Estimates from a network trained on simulations (not first-principles results).

We ran ML-r2SCAN on TiFeCoSi2 [I-4m2] and found that its reflectance (550 nm) is 46.0 %.